| crystal | method | remark | work of separation [J m-2] |
|---|---|---|---|
| Cu3Al(021)/BaS3(101) interface | ML-r²SCAN+rVV10 | this method failed a lab check | 1.35 |
| Tl(0001)/BAs(111)B interface | ML-r²SCAN+rVV10 | this method failed a lab check | 1.21 |
| TiSi2(010) [Fddd]/Cr3C2(001) interface | ML-r²SCAN+rVV10 | this method failed a lab check | 4.02 |
| LaCuOS(102)/SnO2(110) interface, coincidence cell 4 | ML-r²SCAN+rVV10 | this method failed a lab check | 1.28 |
| Na4OI2(001)/NaNO3(0001) interface | ML-r²SCAN+rVV10 | this method failed a lab check | 0.19 |
| I4/mmm Sr4As2O(001) on Cmc21 Bi2SiO5(100) | ML-r²SCAN+rVV10 | this method failed a lab check | 1.44 |
| Ta(100)/AlN(11-20) interface, coincidence cell 4 | ML-r²SCAN+rVV10 | this method failed a lab check | 2.62 |
| Cu2CdSnTe4(001)/BaS3(100) interface | ML-r²SCAN+rVV10 | this method failed a lab check | 0.48 |
| Sn(110)/Ta3AlC2(0001) interface | ML-r²SCAN+rVV10 | this method failed a lab check | 3.23 |
| Pd3Te2(010)/Fe(110) interface, coincidence cell 2 | ML-r²SCAN+rVV10 | this method failed a lab check | 2.96 |
| Ba5Ta4O15(0001)/V2AlC(0001) interface | ML-r²SCAN+rVV10 | this method failed a lab check | 1.64 |
| P-3m1 CaZn2As2(10-11) on I-42d CuGaS2(101) | ML-r²SCAN+rVV10 | this method failed a lab check | 0.61 |
| K2Te(111)/Ba2ZnAs2(010) interface | ML-r²SCAN+rVV10 | this method failed a lab check | 0.42 |
| Mo2C(010)/BeO(10-10) interface | ML-r²SCAN+rVV10 | this method failed a lab check | 1.47 |
| Zn2V2O7(021)/Ir(111) interface | ML-r²SCAN+rVV10 | this method failed a lab check | 1.56 |
| YAg(110)/TaP(001) interface, coincidence cell 3 | ML-r²SCAN+rVV10 | this method failed a lab check | 3.45 |
| SrMg2Sb2(10-11)/YTaO4(010) interface | ML-r²SCAN+rVV10 | this method failed a lab check | 0.57 |
| Fd-3m ZnAl2S4(110) on Pm-3m BaZrO3(110) | ML-r²SCAN+rVV10 | this method failed a lab check | 1.19 |
| Au(111)/Nb5N6(0001) interface, coincidence cell 2 | ML-r²SCAN+rVV10 | this method failed a lab check | 2.27 |
| CdTe(110)/TiO2(101) [I4_1/amd] interface | ML-r²SCAN+rVV10 | this method failed a lab check | 0.27 |
| PbS(110)/GeS(100) interface | ML-r²SCAN+rVV10 | this method failed a lab check | 0.42 |
| FePd(001)/PmPo(100) interface | ML-r²SCAN+rVV10 | this method failed a lab check | 2.14 |
| CaF2(110)/SrTiN2(001) interface | ML-r²SCAN+rVV10 | this method failed a lab check | 0.89 |
| LaSF(001)/RbDyS2(11-20) interface, coincidence cell 2 | ML-r²SCAN+rVV10 | this method failed a lab check | 0.62 |
| Im-3m Fe(110) on F-43m GaSb(110) | ML-r²SCAN+rVV10 | this method failed a lab check | 2.28 |
| Y2SiO5(10-1)/W2C(111) interface | ML-r²SCAN+rVV10 | this method failed a lab check | 2.08 |
| TiAl3(001)/SrTiO3(100) interface, coincidence cell 2 | ML-r²SCAN+rVV10 | this method failed a lab check | 2.51 |
| WS2(0001)/LuNiSb(110) interface | ML-r²SCAN+rVV10 | this method failed a lab check | 0.75 |
| Co2B(101)/rhombohedral CuAlO2(01-12) interface | ML-r²SCAN+rVV10 | this method failed a lab check | 1.60 |
| VNi3(001)/La2Sn2O7(100) interface | ML-r²SCAN+rVV10 | this method failed a lab check | 2.68 |
| BaSrTi2O6(100) [perovskite (110)]/Si2CN4(100) interface | ML-r²SCAN+rVV10 | this method failed a lab check | 1.75 |
| P-6m2 WN(10-10) on I41/amd TaBO4(110), fit 2 | ML-r²SCAN+rVV10 | this method failed a lab check | 0.97 |